Approximate values from a learned model for real and hypothetical materials.

SnCa2GeN4 (I-4, no. 82), vacant N site (VN) / ML-r2SCAN with HSE06 band edges (remark: further charges may be stable) / transition level above valence band (0/-1) 2.49 eV
BrCl (I41/amd, no. 141), vacant Br site (VBr) / ML-hybrid DFT (HSE06) (remark: further charges may be stable) / transition level above valence band (0/-1) 1.38 eV